All values below are estimates from a machine-learned model of what the named method would give, not calculations or measurements. Some random noise has been added.

With the ML-estimated HSE06 functional, the pair binding energy (energy of the isolated neutral defects minus that of the neutral pair) for F at a site normally held by S adjacent to the P-on-W substitution in bulk 2H-WS2 works out to 2.22 eV.
Our ML-estimated HSE06 estimate of the pair binding energy (energy of the isolated neutral defects minus that of the neutral pair) for As on the O sublattice with a single In atom replacing Ce as its nearest neighbour in fluorite CeO2 is 2.05 eV.
For In substituting for Ge in the first coordination shell of a vacancy on the O sublattice in quartz-type GeO2, the ML-estimated HSE06 neutral-pair binding energy is 2.9 eV.
Applied to Cu2O containing a single N atom replacing O and C substituting for O as nearest neighbours, ML-estimated HSE06 gives the binding energy (drop in energy from two distant neutral defects to one neutral pair) as about -0.37 eV.
